Machine-learning estimates, not calculations

With ML-predicted r2SCAN+rVV10, we obtain for hexagonal ZrB2(10-11)/monoclinic CoGe(001) a work of separation W_sep of 3.9 J/m^2.

With ML-predicted r2SCAN+rVV10, we obtain for cubic GaSb(110)/orthorhombic NiFe2O4(100) [spinel (110)] a work of separation W_sep of 1.5 J/m^2.

Calculations on hexagonal Sr(10-11)/hexagonal Hf5Al3N(10-10) with ML-predicted r2SCAN+rVV10 yield a work of separation W_sep of 1.7 J/m^2.

Calculations on orthorhombic SrSn(010)/cubic K3AuO(110) with ML-predicted r2SCAN+rVV10 (remark: this method failed a lab check: work of separation) yield a work of separation W_sep of 0.7 J/m^2.

With ML-predicted r2SCAN+rVV10, we obtain for cubic CaO(100)/monoclinic GdTaO4(010) a work of separation W_sep of 0.7 J/m^2.

With ML-predicted r2SCAN+rVV10, we obtain for cubic SrHg(110)/cubic ScPt(110) a work of separation W_sep of 1.6 J/m^2.

Calculations on P-3m1 PtSe2(0001) on Pbca ZnSb(001) with ML-predicted r2SCAN+rVV10 (remark: this method failed a lab check: work of separation) yield a work of separation W_sep of 0.3 J/m^2.

With ML-predicted r2SCAN+rVV10, we obtain for hexagonal Tl(10-10)/cubic Ge(111) (remark: this method failed a lab check: work of separation) a work of separation W_sep of 1.3 J/m^2.

Calculations on P-62m TaN(10-10) on Fm-3m Pt(100) with ML-predicted r2SCAN+rVV10 yield a work of separation W_sep of 4.5 J/m^2.

With ML-predicted r2SCAN+rVV10, we obtain for rhombohedral Zr3O(0001)/trigonal SnSe2(0001) (remark: this method failed a lab check: work of separation) a work of separation W_sep of 3.8 J/m^2.

Calculations on cubic Y2C3(110)/tetragonal TiAl(001) with ML-predicted r2SCAN+rVV10 yield a work of separation W_sep of 2.6 J/m^2.

With ML-predicted r2SCAN+rVV10, we obtain for cubic Ca(111)/cubic K2O(111) (remark: this method failed a lab check: work of separation) a work of separation W_sep of 0.3 J/m^2.

With ML-predicted r2SCAN+rVV10, we obtain for cubic CoSi(111)/rhombohedral RbNdO2(0001) (remark: this method failed a lab check: work of separation) a work of separation W_sep of 0.7 J/m^2.

Calculations on the TiN(110) (rock salt structure)–Pt(111) interface with ML-predicted r2SCAN+rVV10 (remark: this method has passed no lab check, and failed one on pairs that react) yield a work of separation W_sep of 4 J/m^2.

With ML-predicted r2SCAN+rVV10, we obtain for tetragonal Hf2Ge(112)/rhombohedral Ge4As2Te7(0001) (remark: this method failed a lab check: work of separation) a work of separation W_sep of 2.1 J/m^2.

Calculations on P21/c Pd7Se2(10-1) on I4/mcm TiSb2(101) with ML-predicted r2SCAN+rVV10 yield a work of separation W_sep of 2.6 J/m^2.

Calculations on orthorhombic PtGe(011)/rhombohedral TlErS2(0001) with ML-predicted r2SCAN+rVV10 (remark: this method failed a lab check: work of separation) yield a work of separation W_sep of 0.4 J/m^2.

Calculations on tetragonal NbRu(101)/cubic Pd(111) with ML-predicted r2SCAN+rVV10 yield a work of separation W_sep of 4.8 J/m^2.

With ML-predicted r2SCAN+rVV10, we obtain for cubic V(110)/monoclinic Ta2Se3(10-1) a work of separation W_sep of 2.4 J/m^2.

With ML-predicted r2SCAN+rVV10, we obtain for rhombohedral PtCoO2(0001)/cubic Nb3Pt(110) a work of separation W_sep of 6.6 J/m^2.

With ML-predicted r2SCAN+rVV10, we obtain for hexagonal TaB2(10-11)/cubic YZn(110) a work of separation W_sep of 2.9 J/m^2.

Calculations on cubic Li(100)/orthorhombic ZrGe2(021) with ML-predicted r2SCAN+rVV10 yield a work of separation W_sep of 1.8 J/m^2.

With ML-predicted r2SCAN+rVV10, we obtain for orthorhombic Cr3C(001)/hexagonal GaN(10-10) (remark: this method failed a lab check: work of separation) a work of separation W_sep of 4 J/m^2.

Calculations on hexagonal Ti2AlN(0001)/cubic ScPdSb(100) with ML-predicted r2SCAN+rVV10 (remark: this method failed a lab check: work of separation) yield a work of separation W_sep of 2.8 J/m^2.

Calculations on hexagonal YGa2(10-11)/cubic Nb(111) with ML-predicted r2SCAN+rVV10 yield a work of separation W_sep of 3.1 J/m^2.

With ML-predicted r2SCAN+rVV10, we obtain for the B-terminated ReB2(0001) (rhenium diboride structure)–Sc(0001) interface (remark: this method has passed no lab check, and failed one on pairs that react) a work of separation W_sep of 5.1 J/m^2.

With ML-predicted r2SCAN+rVV10, we obtain for hexagonal BeO(10-10)/cubic TlCl(100) a work of separation W_sep of 0.2 J/m^2.

With ML-predicted r2SCAN+rVV10, we obtain for R-3m Bi(0001) on I4/mmm WSi2(110) a work of separation W_sep of 1.5 J/m^2.

Calculations on hexagonal WB2(0001)/cubic Cs(110) with ML-predicted r2SCAN+rVV10 yield a work of separation W_sep of 1.2 J/m^2.

With ML-predicted r2SCAN+rVV10, we obtain for cubic ThGe(100)/hexagonal NbN(10-10) a work of separation W_sep of 1.9 J/m^2.

With ML-predicted r2SCAN+rVV10, we obtain for Pm-3m CoGa(110) on Ia-3 Sc2O3(110) (remark: this method failed a lab check: work of separation) a work of separation W_sep of 1 J/m^2.

With ML-predicted r2SCAN+rVV10, we obtain for Fddd TiSi2(001) on I4/mmm MoSi2(101) a work of separation W_sep of 3.3 J/m^2.